{"compound": "TlRe/HfO2 gate stack", "method": "ML-r2SCAN meta-GGA", "remark": "a learned potential made the glass", "unrelaxed W_ad [J/m²]": 0.37}
{"compound": "Sb3Ti/ZrO2 gate stack", "method": "ML-r2SCAN meta-GGA", "remark": "a learned potential made the glass", "unrelaxed W_ad [J/m²]": 0.87}
{"compound": "Zn3Fe/SiO2 gate stack", "method": "ML-r2SCAN meta-GGA", "remark": "a learned potential made the glass", "unrelaxed W_ad [J/m²]": 0.15}
{"compound": "crystalline HfNbC2/ZrO2 gate stack, with 4.5 O/nm² at the interface", "method": "ML-r2SCAN meta-GGA", "remark": "a learned potential made the glass", "unrelaxed W_ad [J/m²]": 4.00}
{"compound": "crystalline AlMo/Al2O3 gate stack, with 7 O/nm² at the interface", "method": "ML-r2SCAN meta-GGA", "remark": "a learned potential made the glass", "unrelaxed W_ad [J/m²]": 2.11}
{"compound": "Hf3Mo/SiO2 gate stack", "method": "ML-r2SCAN meta-GGA", "remark": "a learned potential made the glass", "unrelaxed W_ad [J/m²]": 3.19}
{"compound": "BaSi3/ZrO2 gate stack", "method": "ML-r2SCAN meta-GGA", "remark": "a learned potential made the glass", "unrelaxed W_ad [J/m²]": 1.57}
{"compound": "crystalline NbAlN2/HfO2 gate stack", "method": "ML-r2SCAN meta-GGA", "remark": "a learned potential made the glass", "unrelaxed W_ad [J/m²]": 2.95}
{"compound": "CdW/HfSiO4 gate stack", "method": "ML-r2SCAN meta-GGA", "remark": "a learned potential made the glass", "unrelaxed W_ad [J/m²]": 0.46}
{"compound": "ReW on amorphous HfO2", "method": "ML-r2SCAN meta-GGA", "remark": "a learned potential made the glass", "unrelaxed W_ad [J/m²]": 2.98}
{"compound": "crystalline Nb3HfC4/ZrO2 gate stack", "method": "ML-r2SCAN meta-GGA", "remark": "a learned potential made the glass", "unrelaxed W_ad [J/m²]": 1.91}
{"compound": "Lu3Mg on amorphous HfO2", "method": "ML-r2SCAN meta-GGA", "remark": "a learned potential made the glass", "unrelaxed W_ad [J/m²]": 3.75}
{"compound": "Mg3Sn on amorphous Al2O3", "method": "ML-r2SCAN meta-GGA", "remark": "a learned potential made the glass", "unrelaxed W_ad [J/m²]": 1.59}
{"compound": "crystalline Hf3NbC4 on amorphous ZrO2 with 2 O/nm² between them", "method": "ML-r2SCAN meta-GGA", "remark": "a learned potential made the glass", "unrelaxed W_ad [J/m²]": 4.26}
{"compound": "crystalline Pd3Mo/HfO2 gate stack, with 7 O/nm² at the interface", "method": "ML-r2SCAN meta-GGA", "remark": "a learned potential made the glass", "unrelaxed W_ad [J/m²]": 2.58}
{"compound": "crystalline TaWN2/Al2O3 gate stack", "method": "ML-r2SCAN meta-GGA", "remark": "a learned potential made the glass", "unrelaxed W_ad [J/m²]": 1.18}
{"compound": "CrTa/HfO2 gate stack", "method": "ML-r2SCAN meta-GGA", "remark": "a learned potential made the glass", "unrelaxed W_ad [J/m²]": 3.25}
{"compound": "largely disordered La3Mo on amorphous Al2O3", "method": "ML-r2SCAN meta-GGA", "remark": "a learned potential made the glass", "unrelaxed W_ad [J/m²]": 3.60}
{"compound": "Ti3Hf on amorphous ZrO2 with 2 O/nm² between them", "method": "ML-r2SCAN meta-GGA", "remark": "a learned potential made the glass", "unrelaxed W_ad [J/m²]": 4.53}
{"compound": "BaTi on amorphous SiO2", "method": "ML-r2SCAN meta-GGA", "remark": "a learned potential made the glass", "unrelaxed W_ad [J/m²]": 2.69}
{"compound": "Sr3Ca/Al2O3 gate stack, with 4.5 O/nm² at the interface", "method": "ML-r2SCAN meta-GGA", "remark": "a learned potential made the glass", "unrelaxed W_ad [J/m²]": 2.45}
{"compound": "crystalline WYN2/HfO2 gate stack, with 4.5 O/nm² at the interface", "method": "ML-r2SCAN meta-GGA", "remark": "a learned potential made the glass", "unrelaxed W_ad [J/m²]": 4.08}
{"compound": "Ta3Ru/SiO2 gate stack", "method": "ML-r2SCAN meta-GGA", "remark": "a learned potential made the glass", "unrelaxed W_ad [J/m²]": 2.25}
{"compound": "Ga3Cu on amorphous ZrO2 with 7 O/nm² between them", "method": "ML-r2SCAN meta-GGA", "remark": "a learned potential made the glass", "unrelaxed W_ad [J/m²]": 3.06}
{"compound": "Mg3Re/Al2O3 gate stack, with 2 O/nm² at the interface", "method": "ML-r2SCAN meta-GGA", "remark": "a learned potential made the glass", "unrelaxed W_ad [J/m²]": 2.30}
{"compound": "Zr3In/HfO2 gate stack", "method": "ML-r2SCAN meta-GGA", "remark": "a learned potential made the glass", "unrelaxed W_ad [J/m²]": 2.84}
{"compound": "crystalline IrMo/ZrO2 gate stack, with 2 O/nm² at the interface", "method": "ML-r2SCAN meta-GGA", "remark": "a learned potential made the glass", "unrelaxed W_ad [J/m²]": 3.13}
{"compound": "crystalline W3Ir/ZrO2 gate stack, with 4.5 O/nm² at the interface", "method": "ML-r2SCAN meta-GGA", "remark": "a learned potential made the glass", "unrelaxed W_ad [J/m²]": 3.30}
{"compound": "W3Ni on amorphous SiO2", "method": "ML-r2SCAN meta-GGA", "remark": "a learned potential made the glass", "unrelaxed W_ad [J/m²]": 1.46}
{"compound": "crystalline ZrTi/Al2O3 gate stack", "method": "ML-r2SCAN meta-GGA", "remark": "a learned potential made the glass", "unrelaxed W_ad [J/m²]": 4.22}
{"compound": "crystalline Mo3VC4/ZrO2 gate stack", "method": "ML-r2SCAN meta-GGA", "remark": "a learned potential made the glass", "unrelaxed W_ad [J/m²]": 1.38}
{"compound": "TlMg/ZrO2 gate stack", "method": "ML-r2SCAN meta-GGA", "remark": "a learned potential made the glass", "unrelaxed W_ad [J/m²]": 1.64}